Surrogate-model predictions

- wurtzite beryllium oxide (P6₃mc), beryllium-vacancy-assisted migration of beryllium-site zirconium, doubly negative: ML-r²SCAN migration barrier 2.4 eV
- MgO (Fm-3m), Cl migration by the interstitial mechanism, rock-salt, charge -1: ML-predicted HSE migration barrier 1.39 eV
- Cu2O (Pn-3m), N migration by the interstitial mechanism, cuprite, charge 0: ML-predicted r²SCAN migration barrier 1.09 eV
- rutile tin dioxide (P4₂/mnm), Nᵢ migration, singly negative: ML-predicted HSE migration barrier 1.73 eV
- 4H-silicon carbide (P6₃mc), Cuᵢ migration, doubly positive: ML-predicted r²SCAN migration barrier 1.77 eV
- wurtzite gallium nitride (P6₃mc), Tiᵢ migration, net charge +4: surrogate HSE migration barrier 1.8 eV
- zinc-blende boron arsenide (F4̄3m), boron-vacancy-assisted migration of boron-site cadmium, doubly positive: estimated HSE migration barrier 3.46 eV
- zinc-blende cadmium telluride (F4̄3m), Moᵢ migration, triply positive: estimated r²SCAN migration barrier 1.15 eV